Approximate values: calculated results with some random noise added.

For largely disordered AlTl on amorphous ZrO2 with 7 O/nm² between them (remark: a learned potential made the glass; doubtful), the approximate r²SCAN with HSE06 band edges hole injection barrier is about 4.1 eV.
For a-Nb0.9Hf0.1O2.45 in contact with Ge7Sn (remark: a learned potential made the glass; this method failed its lab check), approximate r²SCAN with hybrid band edges gives the VBO (Ge7Sn − Nb0.9Hf0.1O2.45) as 3.55 eV.
In approximate r²SCAN+rVV10 with HSE06 band edges, the hole injection barrier associated with LaH2(110) (Fm-3m) deposited on SiO2(100) (P4_12_12) (remark: this method failed a lab check: a barrier's change between two metals on one substrate) is 5.9 eV.
The table lists the approximate r²SCAN with HSE06 band edges hole injection barrier for a Ta2Si/Si(100) Schottky contact, with segregated Ga (remark: this method failed its lab check) as about 0.14 eV.
Result for the Sb(0001)/WSi2N4 monolayer contact (remark: this method failed a lab check: a barrier's change between two contacts, against spectra), approximate r²SCAN+rVV10 with HSE06 band edges level, hole injection barrier: 1.23 eV.
In the case of Nb3Ge(110) (Pm-3n) deposited on HgCdTe2(112) (P-4m2) [zincblende (110)] (remark: this method failed a lab check: a barrier's change between two metals on one substrate), the hole injection barrier from approximate r²SCAN+rVV10 with HSE06 band edges is 0.47 eV.
[approximate r²SCAN+rVV10 with HSE06 band edges] The hole injection barrier for P-3m1 Sc2C(0001) on R-3m NaErS2(10-14) (remark: this method failed a lab check: a barrier's change between two metals on one substrate; 4f levels left out) is 3.05 eV.
The approximate r²SCAN with HSE06 band edges prediction for the hole injection barrier of a Pt2Si/GaN(10-10) Schottky contact (remark: this method failed its lab check) is about 2.30 eV.
We consider the VTe2/MoSSe monolayer (S side down) contact (remark: this method failed a lab check: a barrier's change between two contacts, against spectra), for which the approximate r²SCAN+rVV10 with HSE06 band edges hole injection barrier is 1.8 eV.
The hole injection barrier that approximate r²SCAN with HSE06 band edges assigns to ZrCu5 on 6H-SiC(000-1) (remark: this method failed its lab check) is 0.77 eV.
Approximate r²SCAN with HSE06 band edges hole injection barrier for an YSi/Si(110) Schottky contact, with segregated Li (remark: this method failed its lab check): about 0.49 eV.
